# Output of a DFT surrogate for possibly hypothetical materials (not first-principles results)

## K(110) on an YAlO3(100) substrate
ML-r²SCAN+rVV10 with HSE06 band edges results
electron barrier height: 2.21 eV